Values estimated by a neural network for possibly hypothetical materials:

When Ag3ScAs2 (space group P2) is calculated with ML-r²SCAN, the K0 is 85 GPa.